Machine-learning estimates, not calculations

- theta-alumina, substitutional Cd on the Al site paired with substitutional N on the O site: ML-HSE (remark: shallow levels aren't counted) (0/-1) acceptor level below the conduction band 4.4 eV
- m-zirconia, substitutional Ag on the Zr site paired with an interstitial C atom: estimated HSE (remark: shallow levels aren't counted) (+2/+1) double donor level below the conduction band 4.25 eV
- monoclinic hafnium oxide [P21/c, No. 14], substitutional Se on the O site paired with an interstitial H atom: ML-estimated HSE (remark: shallow levels aren't counted) (+3/+1) transition level below the conduction band 4.05 eV
- 3C-silicon carbide [F-43m, No. 216], C vacancy paired with an interstitial Cl atom: surrogate HSE (remark: shallow levels aren't counted) (+2/+1) double donor level below the conduction band 1.33 eV
- 2H-aluminum nitride, substitutional C on the Al site paired with an interstitial H atom: ML-predicted HSE (remark: shallow levels aren't counted) (-2/-4) transition level below the conduction band 0.05 eV